Machine-learning estimates, not calculations

Formula & Method & Remark & Ideal work of separation [J/m²] \\
\hline
Pm-3m BaMoO3(100) on Fm-3m ThSe(100) & ML-r2SCAN+rVV10 & - & 3.35 \\
hexagonal Hf5Ge3 (10-11)/cubic TlBr (110) stack & ML-r2SCAN+rVV10 & this method failed a lab check: work of separation & 1.2 \\